Neural-network predictions (not first-principles results)

formula, method, volumetric mass density [g/cc]
non-crystalline Ge13Si63Sb16Se8, an ML model of a learned potential, 4.21
amorphous Ge52La48 oxynitride with 40% N, an ML model of a learned potential, 5.34
non-crystalline Si0.35La0.35Ti0.3O1.327N0.332, an ML model of a learned potential, 4.60
non-crystalline Ge11As55Te13Se21, an ML model of a learned potential, 4.65